These calculated values have been blurred a little, so none is exact.

Approximate HSE06 predicts the metastable transition level above valence band (+1/0) for Si on La's site next to Zr on La's site in hexagonal La2O3 (P-3m1) (remark: the host may rearrange around Si_La–Zr_La(0)) to be 3.85 eV.
Evaluating the top of the highest hop in which the guest moves for the Sb–vacancy pair moving on the C sublattice in diamond-cubic C (Fd-3m, singly negative) (remark: r2SCAN's barrier changed by -0.91 eV from the smaller supercell to the larger, so it may not be converged in the cell's size) with approximate HSE06 gives 10.8 eV.
For a Σ13(320) boundary in copper decorated with sulfur at interstitial void 1, the segregation energy per defect expected from approximate r2SCAN (VASP, on a learned potential's structure, cutoff ev: 450, mesh ang: 32) is -0.9 eV.
At the approximate HSE06 level, the binding energy (positive if they attract) (between neutral defects) for substitutional F on the O site complexed with substitutional N on the O site in anatase TiO2 (I4_1/amd) is about 2.0 eV.
Our approximate HSE06 with spin–orbit coupling estimate of the hole barrier from the first layer into the second for Ge/Si0.53125Ge0.34375Sn0.125, strained to Ge (110) is about 0.33 eV.
Next is substitutional B on the Ga or In site at the In0.25Ga0.75As/GaAs(001) heterointerface (0.78×10¹⁴/cm²), where approximate r2SCAN puts the segregation energy (from the interior of GaAs) at 0.00 eV.
